# Properties predicted by machine learning for materials that may not exist (not first-principles results)

Calculations on LiSiPdGa in P4/nmm with ML-r²SCAN yield a ħω_p (r²SCAN) of 6.09 eV.